Compound; Functional; Remark; Predicted Tauc band gap [eV]
glassy Ge20.3Ti7.9Al6.2O65.6; ML-r2SCAN with HSE06's shift; "a learned potential made the glass; this method failed a lab check"; 4.65
amorphous Al73Hf27 oxynitride with 55% N; ML-r2SCAN with HSE06's shift; "a learned potential made the glass; this method failed a lab check"; 3.89
glassy Hf13.5Zn12.4Si11.6O62.5; ML-r2SCAN with HSE06's shift; "a learned potential made the glass; this method failed a lab check"; 5.09
glassy Si32.5Al4.9O43.2N19.4; ML-r2SCAN with HSE06's shift; "a learned potential made the glass; this method failed a lab check"; 5.59